Estimates only: a machine-learned model predicted what each named method would give, and no value below is a calculation or measurement. Some random noise has been added.

Our ML-hybrid DFT (HSE06) estimate of the association energy for neutral pair from neutral constituents (energy released on pairing) for La on B's site next to Sc on B's site in BN (F-43m) is -0.2 eV.
Within the ML-hybrid DFT (HSE06) approximation, the binding energy (positive if they attract) (between neutral defects) for a vacancy–Si defect pair (V_Zn–Si_O) in InGaZnO4 (indium gallium zinc oxide) (No. 10, ordered alloy) takes the value 6.7 eV.
As for the Pt–S complex (Pt_Zn–Sᵢ) in OZn, the binding energy (positive if they attract) (between neutral defects) with ML-hybrid DFT (HSE06) comes out at about 3.8 eV.
For Fe on Ga's site next to interstitial C in wurtzite GaN (P63mc), the ML-hybrid DFT (HSE06) pairing energy (neutral pair from neutral constituents, energy cost of separating the pair) is 2.9 eV.
Within ML-hybrid DFT (HSE06), the association energy for neutral pair from neutral constituents (energy released on pairing) for a substitutional La impurity adjacent to the Mn interstitial in C (Fd-3m, cubic) comes to 6.0 eV.
For the E_bind for neutral defects (energy released on pairing) of a Br–Nb defect pair (Br_O–Nb_In) in InGaZnO4 (indium gallium zinc oxide) (No. 10, ordered mixed crystal), ML-hybrid DFT (HSE06) yields -1.0 eV.
Evaluating the binding energy (positive if they attract) (between neutral defects) for the Zr_i–Ge_Zn complex in zinc-blende ZnSe with ML-hybrid DFT (HSE06) gives about 2.3 eV.
[ML-hybrid DFT (HSE06)] The binding energy (positive if they attract) (between neutral defects) for an interstitial chlorine atom paired with an interstitial vanadium atom in cassiterite (stannic oxide) is about 3.76 eV.
The short answer is that the ML-hybrid DFT (HSE06) binding energy E_b (neutral pair from neutral constituents, positive = bound) for the (v_Be + Cl_i) complex in bromellite (beryllium oxide) is about 6.85 eV.
With exchange and correlation described by ML-hybrid DFT (HSE06), the binding energy (positive if they attract) (between neutral defects) for copper at an interstitial site next to sodium at an interstitial site in wurtzite BeO (P63mc) is 1.8 eV.
Based on ML-hybrid DFT (HSE06), the pairing energy (neutral defects, positive if bound) for Hf on Ti's site next to Pt on Ti's site in anatase TiO2 (I41/amd) is estimated at 0.5 eV.
For the association energy (> 0 is attractive) for neutral pair from neutral constituents for a Ti–Ag defect pair (Ti_In–Ag_i) in indium phosphide, the ML-hybrid DFT (HSE06) value is about 0.6 eV.
Estimated binding energy of the complex (positive means attraction) for neutral defects for Li on Zn's site next to interstitial Zn in zinc-blende ZnS (F-43m) (ML-hybrid DFT (HSE06)): 3.70 eV.
With ML-hybrid DFT (HSE06), the Eb (energy cost of separating the pair) for neutral defects for a nearest-neighbor Mo(B)–Ag(i) pair in h-boron nitride is 1.6 eV.
Note on Ni on Ga's site next to Ta on Ga's site in CuAu-I ordered InGaAs2 (P-4m2, an ordered alloy): pair binding energy for neutral pair from neutral constituents (energy released on pairing) with ML-hybrid DFT (HSE06) is about 1.2 eV.
Q: What is the ML-hybrid DFT (HSE06) binding energy (positive if they attract) (between neutral defects) for a substitutional zirconium impurity at the gallium site next to an interstitial sodium atom in zincblende gallium arsenide? A: about 0.5 eV.
The association energy (energy cost of separating the pair) for neutral defects that ML-hybrid DFT (HSE06) assigns to Sc at the Y position complexed with Sr at the Y position in cubic yttrium oxide is about 0.7 eV.
